# ML estimates for possibly hypothetical materials (not calculations)

When tetragonal BaCo₂Al₂ in P4/nmm is calculated with ML-r²SCAN, the Fermi-level spin polarization magnitude is 0 %.
We ran ML-r²SCAN on orthorhombic La₃Ni in Pnma and found that its Fermi-level spin polarization magnitude is 5 %.
When tetragonal TiTa₂Ru₂NTe₃ in P4/mmm is calculated with ML-r²SCAN, the Fermi-level spin polarization magnitude is 3 %.
When tetragonal KCo₂P₂ in I4/mcm is calculated with ML-r2SCAN+rVV10, the Fermi-level spin polarization magnitude is 7 %.